These calculated values have been blurred a little, so none is exact

* α-quartz SiO2, O interstitial and the Sn_Si substitutional defect on neighbouring sites: approximate HSE06 (remark: the host may rearrange around Sn_Si–O_i(-1)) ε(0/-1) referenced to the valence band edge 3.79 eV
* BN (F-43m), O on N's site next to a vacancy of B: approximate HSE06 neutral complex dissociation energy 5.66 eV
* zinc-blende GaAs, complex of a S atom occupying an As site and Te replacing an As atom: approximate HSE06 (remark: the host may rearrange around S_As–Te_As(0)) stabilization energy of the pair in S_As(+1) + Te_As(+1) + 2 e⁻ → S_As–Te_As(0) 0.19 eV
* zinc-blende InP, first-neighbour pair formed by the N-on-P substitution and a vacant In site: approximate HSE06 (remark: N_P–v_In can rearrange into a lower defect; v_In can rearrange into a lower defect) binding energy (attraction positive) for N_P(0) + v_In(-3) → N_P–v_In(-3) 0.06 eV
* 3C-SiC, Sn interstitial, q = +4: approximate HSE06 diffusion barrier (in all three dimensions) 4.83 eV
* β-Ga2O3, Zn on the Ga sublattice paired with substitutional Ti on the Ga site at nearest-neighbour distance: approximate HSE06 binding energy associated with Ti_Ga(+1) + Zn_Ga(+1) → Ti_Ga–Zn_Ga(+2) -0.44 eV
* zircon-type ZrSiO4, Al_Si-La_Zr pair: approximate HSE06 (remark: Al_Si–La_Zr(+2) can rearrange into a lower defect; the host may rearrange around Al_Si–La_Zr(+2)) energy released by the reaction Al_Si(+1) + La_Zr(+1) → Al_Si–La_Zr(+2) 0.47 eV
* wurtzite GaN, diffusing Ar interstitials carrying total charge 0: approximate r2SCAN migration barrier (within the (0 0 1) plane) 1.47 eV
* diamond cubic Si (Fd-3m), extra, interstitial H atom paired with a H atom at an interstitial site: approximate HSE06 binding energy (positive if they attract) (between neutral defects) 2.09 eV
* α-Al2O3, nearest-neighbor pair of substitutional hafnium on the aluminum sublattice and carbon replacing an aluminum atom: approximate HSE06 (remark: C_Al–Hf_Al(0) has rearranged away from the named sites) binding energy for all-neutral constituents 3.95 eV
* HfO2 (Pca21), complex of N substituting for O and substitutional Sr on the Hf sublattice: approximate HSE06 (remark: the host may rearrange around N_O–Sr_Hf(+3)) +3/+2 thermodynamic level (from VBM) 1.19 eV
* monoclinic ZrO2, Ca occupying one Zr site in the first coordination shell of C on the O sublattice: approximate HSE06 (remark: the host may rearrange around C_O–Ca_Zr(+1)) complex binding energy, C_O(+3) + Ca_Zr(-2) → C_O–Ca_Zr(+1) 2.23 eV
* GaP, interstitially diffusing Co carrying total charge 0, zinc-blende, unpaired electrons: 1: approximate HSE06 (remark: The search reached its limit of time before it had tried every likely hop, so a lower path is likelier than usual) rate-limiting migration barrier (in all three dimensions) 0.31 eV
* CuAu-I ordered InGaAs2, empty As lattice site with a single Zn atom replacing Ga as its nearest neighbour, an ordered alloy: approximate HSE06 binding energy of the complex formed via Zn_Ga(-1) + v_As(+1) → Zn_Ga–v_As(0) 0.78 eV
* HfZrO4 (Pc), H at an interstitial site directly beside La occupying one Hf site, an ordered alloy: approximate HSE06 association energy for La_Hf(-1) + H_i(-1) → La_Hf–H_i(-2) 0.19 eV
* β-Si3N4, substitutional oxygen on the nitrogen sublattice beside germanium in place of one silicon atom: approximate HSE06 (remark: the host may rearrange around O_N(-1)) binding energy of the complex formed via Ge_Si(0) + O_N(-1) → Ge_Si–O_N(-1) 1.76 eV